| crystal | space group | case | functional | remark | result |
|---|---|---|---|---|---|
| BaScAlF6 | P3m1 | (11-20) surface, from the bulk band edges | ML-HSE | - | ionization energy 4.7 eV |
| Bi3Fe2Tl5Ti10O30 (100) | P-1, no. 2 | - | ML-r²SCAN | - | specific surface energy 0.3 J m-2 |
| Ru3PdCr3Mn9 | R-3m, no. 166 | - | ML-r²SCAN | - | estimated band gap E_g 0.0 eV |
| Cs4TeAu4O3 | R-3, no. 148 | - | ML-r2SCAN+rVV10 | - | formation energy per atom -0.9 eV per atom |
| VLi4Br6F | Cm, no. 8 | - | ML-r2SCAN+U+rVV10 | - | valence-band hole effective mass 6 m_0 |
| Pd18V3Mn2Y7 | P1, no. 1 | - | ML-r²SCAN | - | formation energy per atom -0.7 eV per atom |
| Rb4GeSiS6 | Cm | Si migration by the vacancy mechanism, charge: 2, path: the easiest | ML-HSE06 on a learned potential's paths | - | diffusion barrier 0.9 eV |
| AlSb/In0.0625Al0.9375Sb heterojunction on a (001) InAs substrate | - | - | ML-HSE06 + SOC | this method failed a lab check | conduction band discontinuity ΔE_c (positive if higher in the second layer) 0.0 eV |